Estimated by a model fitted to DFT

At the estimated HSE06 level, a defect pair of Cu in an interstitial position and a Se atom occupying an O lattice site in monoclinic HfO2 (P2_1/c, no. 14) shows a binding energy (positive if they attract) (between neutral defects) of 0.7 eV.